Surrogate-model predictions

With estimated r²SCAN+rVV10, we obtain for orthorhombic Ga(100) on orthorhombic VB(010) an ideal work of separation of 3.84 J/m^2.
With estimated r²SCAN+rVV10, we obtain for tetragonal Mo₅Ge₃(110) on tetragonal Mo₂B(211) an ideal work of separation of 4.41 J/m^2.
Calculations on rhombohedral Pd₂₀Te₇(011̄2) on orthorhombic BaZnOS(010) with estimated r²SCAN+rVV10 (remark: this method failed a lab check: work of separation) yield an ideal work of separation of 0.85 J/m^2.
Calculations on Pnma MoGe2(101) on I4/mmm HfH2(101) with estimated r²SCAN+rVV10 yield an ideal work of separation of 2.95 J/m^2.
With estimated r²SCAN+rVV10, we obtain for cubic RhSi(100) on tetragonal MnF₂(100) (remark: this method failed a lab check: work of separation) an ideal work of separation of 0.63 J/m^2.
With estimated r²SCAN+rVV10, we obtain for orthorhombic BaZnF₄(010) on orthorhombic PbBi₂S₄(001) an ideal work of separation of 0.31 J/m^2.
With estimated r²SCAN+rVV10, we obtain for cubic ScRh₃(111) on hexagonal Ti₃Al(0001) an ideal work of separation of 5.36 J/m^2.
With estimated r²SCAN+rVV10, we obtain for tetragonal TiSb₂(101) on monoclinic LaVO₄(010) (remark: this method failed a lab check: work of separation) an ideal work of separation of 0.93 J/m^2.
With estimated r²SCAN+rVV10, we obtain for SiC(110) [F4̄3m] on rhombohedral CuRhO₂(011̄2) an ideal work of separation of 3.31 J/m^2.
With estimated r²SCAN+rVV10, we obtain for hexagonal NiSb(101̄1) on tetragonal CuAu(001) an ideal work of separation of 3.1 J/m^2.
With estimated r²SCAN+rVV10, we obtain for P63/mmc CuS(0001) on R-3m AgScO2(01-12) (remark: this method failed a lab check: work of separation) an ideal work of separation of 0.91 J/m^2.
With estimated r²SCAN+rVV10, we obtain for cubic SmRh(110) on cubic Al(110) an ideal work of separation of 2.89 J/m^2.
Calculations on hexagonal TaS₂(0001) on tetragonal Mo₅Ge₃(110) with estimated r²SCAN+rVV10 yield an ideal work of separation of 1.63 J/m^2.
Calculations on I4/mmm NbGa3(101) on I4/mcm Ta2B(211) with estimated r²SCAN+rVV10 yield an ideal work of separation of 3.89 J/m^2.
Calculations on cubic LaMg₂(100) on orthorhombic Ba₃P₄(100) with estimated r²SCAN+rVV10 (remark: this method failed a lab check: work of separation) yield an ideal work of separation of 1.55 J/m^2.
Calculations on Fm-3m Ag(100) on Cc Cu2SiS3(010) with estimated r²SCAN+rVV10 (remark: this method failed a lab check: work of separation) yield an ideal work of separation of 1.06 J/m^2.
Calculations on cubic GdSb(100) on cubic Mo₃Ga(100) with estimated r²SCAN+rVV10 yield an ideal work of separation of 2.8 J/m^2.
With estimated r²SCAN+rVV10, we obtain for R-3m Sr3P2O8(0001) on P-3m1 BaMg2Bi2(0001) an ideal work of separation of 0.71 J/m^2.
Calculations on Fm-3m Cu(110) on Pm-3m ZrRh3(110) with estimated r²SCAN+rVV10 yield an ideal work of separation of 3.73 J/m^2.
With estimated r²SCAN+rVV10, we obtain for Pb(111) on PtSi(210) (MnP structure) (remark: this method has passed no lab check, and failed one on pairs that react) an ideal work of separation of 1.35 J/m^2.
Calculations on hexagonal Hf₅Ge₃(0001) on orthorhombic KNbO₃(100) with estimated r²SCAN+rVV10 (remark: this method failed a lab check: work of separation) yield an ideal work of separation of 1.07 J/m^2.
With estimated r²SCAN+rVV10, we obtain for monoclinic Co₂Al₉(001) on cubic BaZrO₃(110) (remark: this method failed a lab check: work of separation) an ideal work of separation of 1.57 J/m^2.
Calculations on polar orthorhombic hafnia-structured ZrO₂(210) covered by NiAl(110) with estimated r²SCAN+rVV10 (remark: this method failed a lab check: a work of adhesion's change between two substrates) yield an ideal work of separation of 1.09 J/m^2.
With estimated r²SCAN+rVV10, we obtain for orthorhombic Mo₂C(010) on orthorhombic DyCl₃(010) (remark: this method failed a lab check: work of separation) an ideal work of separation of 1 J/m^2.
Calculations on tetragonal TiAl₃(112) on hexagonal C(0001) with estimated r²SCAN+rVV10 yield an ideal work of separation of 0.33 J/m^2.
Calculations on I41/amd HfSiO4(101) on Fm-3m SnTe(110) with estimated r²SCAN+rVV10 yield an ideal work of separation of 0.88 J/m^2.
Calculations on Fm-3m TiN(100) on R-3m NaYS2(0001) with estimated r²SCAN+rVV10 (remark: this method failed a lab check: work of separation) yield an ideal work of separation of 0.32 J/m^2.
With estimated r²SCAN+rVV10, we obtain for cubic Pd(111) on cubic NaBr(100) (remark: this method failed a lab check: work of separation) an ideal work of separation of 0.65 J/m^2.
With estimated r²SCAN+rVV10, we obtain for trigonal Ti₂O(011̄1) on TiSi₂(111) [Fddd] an ideal work of separation of 2.78 J/m^2.
With estimated r²SCAN+rVV10, we obtain for NaTaO₃(010) covered by Ni(001) (remark: this method failed a lab check: a work of adhesion's change between two substrates) an ideal work of separation of 0.82 J/m^2.
Calculations on cubic Si(110) on orthorhombic KNbO₃(010) with estimated r²SCAN+rVV10 yield an ideal work of separation of 1.43 J/m^2.
With estimated r²SCAN+rVV10, we obtain for cubic LaCd(110) on orthorhombic BaAu₂P₄(001) (remark: this method failed a lab check: work of separation) an ideal work of separation of 2.23 J/m^2.